Learned estimates of DFT results for real and hypothetical materials (not calculations).

Compound & Symmetry & System & Theory & Remark & Result \\
\hline
amorphous SiO2/HfO2 with an oxide layer of 75% Ag and 25% Nb & - & - & ML-DFT (r2SCAN) & a learned potential made the glass; this method failed a lab check; the HfO2 is largely crystalline & V$_{th}$ shift -0.860 V \\
RbNbO3 & P-31c & (0001) surface, from the bulk band edges & ML-DFT (r2SCAN) & - & E$_{vac}$ − E$_{VBM}$ 4.35 eV \\